These calculated values have been blurred a little, so none is exact

compound & symmetry & case & functional & remark & result \\
\hline
monoclinic HfO2 & - & Sn on Hf's site next to interstitial Cu & approximate HSE06 & - & binding energy in the neutral charge state 1.36 eV \\
diamond & - & Al on C's site next to O on C's site & approximate HSE06 & - & energy lowering upon pairing, Al_C(-1) + O_C(-1) → Al_C–O_C(-2) 2.82 eV \\
zircon-type HfSiO4 & - & La_Hf-Si_Hf complex & approximate HSE06 & - & binding energy associated with La_Hf(-1) + Si_Hf(+1) → La_Hf–Si_Hf(0) 0.99 eV \\
rock-salt MgO & - & F on the O site next to Sc substituting for Mg & approximate HSE06 & - & stabilization energy of the pair in F_O(+1) + Sc_Mg(+1) → F_O–Sc_Mg(+2) -0.81 eV \\
silicon & - & nearest-neighbor pair of tin in place of one silicon atom and an Au_Si substitution & approximate HSE06 & - & complex binding energy for total charge 0 0.3 eV \\
wurtzite GaN & P63mc & B substituting for Ga next to an extra, interstitial N atom & approximate HSE06 & - & pair binding energy (B_Ga(0) + N_i(+2) → B_Ga–N_i(+2)) 1.55 eV \\
α-Al2O3 & - & nearest-neighbor pair of interstitial H and F replacing an O atom & approximate HSE06 & - & pair binding energy (F_O(+1) + H_i(+1) → F_O–H_i(+2)) -0.25 eV \\
CaF2 & Fm-3m & La on Ca's site next to La on Ca's site & approximate HSE06 & the host may rearrange around La_Ca–La_Ca(-2); the host may rearrange around La_Ca(-1) & binding energy (positive if they attract) (La_Ca(-1) + La_Ca(-1) → La_Ca–La_Ca(-2)) 0.7 eV \\
4H-SiC & - & Al on Si's site next to Si on C's site & approximate HSE06 & Al_Si–Si_C(+5) may not be converged & reaction energy gain for Al_Si(0) + Si_C(+1) + 4 h⁺ → Al_Si–Si_C(+5) 1.95 eV \\
zinc-blende GaAs & F-43m & As on the Ga site paired with N at an As site & approximate HSE06 & - & binding energy in the neutral charge state 0.91 eV \\
β-Ga2O3 & - & complex of a S atom occupying an O site and a H atom at an interstitial site & approximate HSE06 & - & energy lowering upon pairing, S_O(0) + H_i(+1) → S_O–H_i(+1) 0.23 eV \\
wurtzite AlN & - & S on the N sublattice next to the Hf-on-Al substitution & approximate HSE06 & - & binding energy (positive if they attract) (Hf_Al(+1) + S_N(+1) → Hf_Al–S_N(+2)) -0.64 eV \\
HfZrO4 & Pc & nearest-neighbour pair of a vacancy on the O sublattice and one Al atom in place of a host Zr atom, an ordered alloy & approximate HSE06 & - & stabilization energy of the pair in Al_Zr(0) + v_O(+2) → Al_Zr–v_O(+2) 0.74 eV \\
germanium & - & S_Ge-V_Ge pair & approximate HSE06 & - & binding energy when E_F lies at the conduction band's bottom 2.38 eV \\